Surrogate-model predictions

monoclinic MoO2(10-1) on CoSi2(110) | ML-predicted r²SCAN+rVV10 | work of separation 1.95 J/m^2
Al(111) on CaSnF6(11-20) | ML-predicted r²SCAN+rVV10 (remark: this method failed a lab check: work of separation) | work of separation 1.59 J/m^2
HoTl(111) on Y2C(0001) | ML-predicted r²SCAN+rVV10 | work of separation 1.93 J/m^2
film of Pb(111) on VN(110) | ML-predicted r²SCAN+rVV10 (remark: this method has passed no lab check, and failed one on pairs that react) | work of separation 1.52 J/m^2